According to ML-r²SCAN with HSE06 band edges, the C_{i} defect in C5H6O4S3 in C2/c, #15 (growth conditions most conducive to defect formation) (remark: further charges may be stable) has a midgap formation energy of 3.51 eV. According to ML-r2SCAN, the (102) Be4TeO3 surface in I-42m, #121 has a surface energy σ of 0.68 J m⁻². At the ML-r2SCAN level, the (01-12) LiThTa4Cu4Ag2 surface in P3m1, #156 shows an electron work function of 3.90 eV. At the ML-RPBE level, the (113) GeTe3 surface in P4/mmm, #123 shows a RPBE adsorption energy of H of 0.27 eV. According to ML-r2SCAN, Na4CdSbAs in R3m, #160 has a predicted energy gap of 0.64 eV. According to ML-r²SCAN+rVV10, the (01-13) surface of Ti2Au3Mo4 in P-3m1 has a surface energy σ of 2.35 J m⁻². At the ML-r2SCAN level, Gd2Ru3Al in R-3m, #166 shows a modulus of rigidity (G) of 41.0 GPa. According to ML-r²SCAN+rVV10, the (110) surface of Ga2SnSe4 in Cccm (from the bulk band edges) has an ionization energy of 5.55 eV. At the ML-r²SCAN+rVV10 with HSE06 band edges level, 1L-MoTe2 supported on Tl(0001) (remark: this method failed a lab check) shows a φ_Bn of 0.35 eV. At the ML-r2SCAN level, Se-doped Ta at 800 K shows a segregation free energy at grain boundaries (ΔF_seg) of -1.66 eV. According to ML-r2SCAN, AgMg5Se6 in C2/m, #12 has a predicted energy gap of 0.00 eV. According to ML-r2SCAN, the (110) surface of Y5Se4 in I4/m has an electron work function of 2.77 eV. At the ML-r²SCAN+rVV10 with HSE06 band edges level, 1L-ZrSe2 supported on In(101) (remark: this method failed a lab check) shows a φ_Bn of 0.21 eV. At the ML-r²SCAN with HSE06 band edges level, the Pr_{Mg} defect in α-magnesium orthogermanate (remark: further charges may be stable; 4f levels left out) shows an E(0/-1) - E_VBM of 5.02 eV. According to ML-r²SCAN+rVV10, CaGa2Se4 (calcium selenogallate) in Cccm, #66 has a m_h of 0.69 m₀. According to an ML model of a dielectric-dependent hybrid + SOC, β-In0.25Ga1.75O3/β-AlGaO3 on β-AlIn0.25Ga0.75O3(010) (remark: this method failed a lab check) has a conduction band offset (second layer relative to the first layer) of 1.37 eV. At the ML-RPBE level, the (100) NaNi33Au2Zn22GaGe5 surface in Amm2, #38 shows a RPBE E_ad(CO) of -1.35 eV. At the ML-r²SCAN+U+rVV10 level, Ba3MgV4F18 in P1 (remark: without LO-TO splitting) shows a highest optical phonon frequency at Γ of 590 1/cm. At the ML-r2SCAN level, amorphous Ge46Ga20Sb8Te26 (remark: a learned potential made the glass) shows an ε(0) of 22.6. At the ML-r²SCANh level, CrSn3O9 in Cm (remark: without LO-TO splitting) shows a highest optical phonon frequency at Γ of 882 1/cm. At the ML model of a dielectric-dependent hybrid + SOC level, LaGaO3/LaAlO3 on SrTiO3(001) (remark: this method failed a lab check) shows a valence band offset (first layer relative to the second layer) of -0.11 eV. According to ML-r2SCAN, amorphous silicon calcium oxynitride (Ca/(Si+Ca) = 0.22, N/(N+O) = 0.45) (remark: a learned potential made the glass) has an ε(0) of 8.3. According to ML-r²SCAN on a learned potential's paths, migration of the gadolinium vacancy in GdIrO3 in P21/c, #14 (ion charge: 3, path: the easiest) has an E_m of 2.77 eV. At the ML-r²SCAN+rVV10 level, In(101) on YB2(10−11) (aluminium diboride structure) (remark: this method failed a lab check) shows a work of separation of 1.81 J m⁻². According to ML-r²SCAN+rVV10, a stack of two NaInI4O12 monolayers (remark: this method failed a lab check) has a work of separation of 0.756 J m⁻². At the ML model of the study of adsorption in HSE06+D4 (starting from r²SCAN's structures) level, the (110) TiFe2B surface in Pnma, #62 shows an E_ads of CO (HSE06+D4) of -2.75 eV. According to ML-r²SCAN+rVV10, Y2OSe2 in Pnma, #62 (remark: without LO-TO splitting) has a highest optical phonon frequency at Γ of 537 1/cm. According to ML-r2SCAN, Cu2MgSe2 in P-3m1, #164 has an electronic part of the relative permittivity (ε_el) of 9.0. According to ML-r2SCAN, the (012) CoAg3P4 surface in P21/m, #11 has a r²SCAN adsorption energy of F of -0.81 eV. According to ML-HSE06 on a learned potential's paths, S migration by the interstitial mechanism in CuBS2 in R3c (path: the easiest) has an E_m of 0.52 eV. According to ML-r²SCAN+rVV10 with HSE06 band edges, Li2O(111) (Fm-3m)/LaVS4(001) (P21/c) has a valence band offset (film relative to the substrate) of 0.45 eV. According to ML-r²SCAN with HSE06 band edges, Lu5Si3 on top of Si(001), with interfacial Y (remark: this method failed a lab check) has a φ_Bn of 0.18 eV.